Estimates from a network trained on simulations for real and hypothetical materials (not calculations):

We ran ML-r2SCAN+rVV10 on the Fm-3m BaTe(100)/P21/c Pb2O3(100) interface (remark: this method failed a lab check) and found that its separation work is 0.6 J/m2.

We ran ML-DFT (r2SCAN) on the (11-20) facet of gallium(III) sulfide (Ga2S3) (P63cm, no. 185) and found that its ionization energy is 6.4 eV.